compound	space group	method	B_0 [GPa]
Li3Zn6Ga3Te4Se8	P-1	ML-DFT (r2SCAN)	41.6
thorium zirconium silicide Th2Zr3Si4	No. 164	ML-DFT (r2SCAN)	114
KLi2Ca4V2O11	No. 58	ML-r2SCAN+U	68
C14H11NO4S	No. 2	ML-r2SCAN+rVV10	13.7
GdYRu4	Imm2	ML-DFT (r2SCAN)	166
Sc3NiIn3Si2	P-62m	ML-DFT (r2SCAN)	96
CrPt intermetallic	No. 65	ML-DFT (r2SCAN)	187
cesium gallium telluride CsGaTe2	No. 140	ML-r2SCAN+rVV10	20.0
Be3BP3O12	No. 139	ML-DFT (r2SCAN)	133
yttrium aluminum nitride YAl3N4	No. 13	ML-DFT (r2SCAN)	182
HfBrCl3	No. 61	ML-r2SCAN+rVV10	13.4
LaCoNiCu2	I-4m2	ML-DFT (r2SCAN)	105
barium aluminum oxide Ba4Al6O13	No. 186	ML-DFT (r2SCAN)	92
Pb2GeSe4	No. 14	ML-r2SCAN+rVV10	24.5
europium palladium platinum sulfide Eu2Pd3Pt3S8	No. 223	ML-DFT (r2SCAN)	111
barium gallium oxide Ba2GaO4	No. 139	ML-r2SCAN+rVV10	105
strontium nickel oxide SrNiO2	No. 152	ML-DFT (r2SCAN)	98
CaV2Ni2P3RhO15	No. 139	ML-r2SCAN+U	172
titanium cobalt silicide TiCo5Si3	No. 59	ML-DFT (PBEsol)	232
FrBiO3	Pm-3m	ML-DFT (r2SCAN)	107
Zr2TaGa2 intermetallic	No. 127	ML-DFT (r2SCAN)	139
BaSr7MnZn5Pt8	P21	ML-DFT (r2SCAN)	60
CaY2ZrSe4	P2/c	ML-DFT (r2SCAN)	77
CaCuZn6 intermetallic	No. 123	ML-DFT (PBEsol)	75